Estimates from a network trained on simulations (not simulated directly):

We ran ML-r²SCAN+rVV10 on PrZn3P3 in P6_3/mmc (remark: 4f levels left out) and found that its estimated E_gap is 0.23 eV. We ran ML-r²SCAN+rVV10 with HSE06 band edges on Fm-3m Xe(110) on F-43m ZnSe(110) and found that its band offset VBM(Xe) − VBM(ZnSe) is -2.04 eV. When a dilute Ge dopant in Mo is calculated with ML-r2SCAN, the solution energy E_sol (elemental solute reference) is -0.04 eV. When CsBiZnTe3 in Cmcm is calculated with ML-r2SCAN, the m_h* is 0.49 m_e. When V(SO4)Br3 in Pbcn is calculated with ML-r²SCAN+rVV10, the CBM effective mass is 4.2 m_e. We ran ML-r²SCAN+rVV10 with HSE06 band edges on CuZn(110) on top of TiO2(110) (brookite type) and found that its φ_Bn is 0.39 eV. We ran ML-r²SCAN+rVV10 on cubic antiperovskite Na3OCl(110)/cubic AlAs(110) (remark: this method failed a lab check) and found that its work of separation W_sep is 0.49 J/m2. When YBeAlO4 in Pnma is calculated with ML-r2SCAN, the E_f is -3.36 eV per atom.